tetragonal HfO2(100)/Sr3Sn2O7(100) heterointerface / ML-r2SCAN+rVV10 with HSE06 band edges / valence-band offset (HfO2 minus Sr3Sn2O7): 0.09 eV
hexagonal BN(0001)/Ca3PN(100) heterointerface / ML-r2SCAN+rVV10 with HSE06 band edges / valence-band offset (BN minus Ca3PN): -3.90 eV
P-3m1 BaMg2As2(0001) on P63/mmc InSe(0001) / ML-r2SCAN+rVV10 with HSE06 band edges / valence-band offset (BaMg2As2 minus InSe): 1.30 eV
CaTiO3(100)/Rh2O3(010) heterointerface / ML-r2SCAN+rVV10 with HSE06 band edges / valence-band offset (CaTiO3 minus Rh2O3): -1.69 eV
La2Si2O7(011)/TiO2(101) (I41/amd) heterointerface, lattice match 2 / ML-r2SCAN+rVV10 with HSE06 band edges / valence-band offset (La2Si2O7 minus TiO2): 0.57 eV
KH(100)/InP(110) heterointerface / ML-r2SCAN+rVV10 with HSE06 band edges / valence-band offset (KH minus InP): -1.60 eV
Ge(110)/ZnSnAs2(110) heterointerface / ML-r2SCAN+rVV10 with HSE06 band edges / valence-band offset (Ge minus ZnSnAs2): 0.53 eV
P42/mnm NiF2(100) on F-43m InAs(110) / ML-r2SCAN+rVV10 with HSE06 band edges / valence-band offset (NiF2 minus InAs): -3.24 eV
LuNbO4(010)/Ba3As2O8(01-12) heterointerface / ML-r2SCAN+rVV10 with HSE06 band edges / valence-band offset (LuNbO4 minus Ba3As2O8): -0.11 eV
CrN(100)/Sb2AsS2(20-1) heterointerface / ML-r2SCAN+rVV10 with HSE06 band edges / valence-band offset (CrN minus Sb2AsS2): -0.52 eV
KH(100)/rhombohedral LaAlO3(10-14) heterointerface / ML-r2SCAN+rVV10 with HSE06 band edges / valence-band offset (KH minus LaAlO3): 1.51 eV
CaBr2(010)/Si(110) heterointerface / ML-r2SCAN+rVV10 with HSE06 band edges / valence-band offset (CaBr2 minus Si): -2.73 eV
I4/m Ga2Te5(101) on P63/mmc InSe(0001), fit 2 / ML-r2SCAN+rVV10 with HSE06 band edges / valence-band offset (Ga2Te5 minus InSe): 0.21 eV
BaMg2P2(0001)/SrY2O4(100) heterointerface / ML-r2SCAN+rVV10 with HSE06 band edges / valence-band offset (BaMg2P2 minus SrY2O4): 2.51 eV
SrIn2P2(0001)/BeSe(111)A heterointerface / ML-r2SCAN+rVV10 with HSE06 band edges / valence-band offset (SrIn2P2 minus BeSe): 1.56 eV
Cmcm TlI(111) on Fd-3m Si(100), fit 4 / ML-r2SCAN+rVV10 with HSE06 band edges / valence-band offset (TlI minus Si): -0.85 eV
MgSe(100)/RbLaS2(0001) heterointerface / ML-r2SCAN+rVV10 with HSE06 band edges / valence-band offset (MgSe minus RbLaS2): -2.24 eV
RbTmO2(10-14)/Si(100) heterointerface / ML-r2SCAN+rVV10 with HSE06 band edges (remark: 4f levels left out) / valence-band offset (RbTmO2 minus Si): -3.17 eV
4H SiC(0001)A/CuGaS2(101) heterointerface / ML-r2SCAN+rVV10 with HSE06 band edges / valence-band offset (SiC minus CuGaS2): -0.70 eV
cubic CdSe(110)/Ge(110) heterointerface / ML-r2SCAN+rVV10 with HSE06 band edges / valence-band offset (CdSe minus Ge): -1.53 eV
Pnma SnSe(100) on P-3m1 Pr2O3(0001), fit 2 / ML-r2SCAN+rVV10 with HSE06 band edges (remark: 4f levels left out) / valence-band offset (SnSe minus Pr2O3): 2.30 eV
AgSbF6(100)/CaGa4O7(110) heterointerface / ML-r2SCAN+rVV10 with HSE06 band edges / valence-band offset (AgSbF6 minus CaGa4O7): -0.39 eV
LiCl(100)/CsPbF3(100) heterointerface / ML-r2SCAN+rVV10 with HSE06 band edges / valence-band offset (LiCl minus CsPbF3): -2.16 eV
PbS(100)/LaOBr(001) heterointerface / ML-r2SCAN+rVV10 with HSE06 band edges / valence-band offset (PbS minus LaOBr): 3.36 eV
P-4m2 InGaAs2(112) [zincblende (110)] on Fddd InOF(101) / ML-r2SCAN+rVV10 with HSE06 band edges / valence-band offset (InGaAs2 minus InOF): 3.17 eV
Pmc21 AlInN2(110) [wurtzite (10-10)] on Fd-3m La2Sn2O7(100) / ML-r2SCAN+rVV10 with HSE06 band edges / valence-band offset (AlInN2 minus La2Sn2O7): 1.28 eV
RuP2(010)/TaON(11-1) heterointerface / ML-r2SCAN+rVV10 with HSE06 band edges / valence-band offset (RuP2 minus TaON): 1.38 eV
Fm-3m CaF2(110) on Fddd RuAl2(001) / ML-r2SCAN+rVV10 with HSE06 band edges / valence-band offset (CaF2 minus RuAl2): -6.57 eV
P21/c As2Se3(010) on Fm-3m CaF2(110), fit 2 / ML-r2SCAN+rVV10 with HSE06 band edges / valence-band offset (As2Se3 minus CaF2): 3.47 eV
SnO(001)/BeSe(100) heterointerface / ML-r2SCAN+rVV10 with HSE06 band edges / valence-band offset (SnO minus BeSe): 0.65 eV
Nb2O5(100)/Na3P(0001) heterointerface / ML-r2SCAN+rVV10 with HSE06 band edges / valence-band offset (Nb2O5 minus Na3P): -3.68 eV
RbDyS2(10-14)/ZnSiO3(110) heterointerface / ML-r2SCAN+rVV10 with HSE06 band edges (remark: 4f levels left out) / valence-band offset (RbDyS2 minus ZnSiO3): 2.47 eV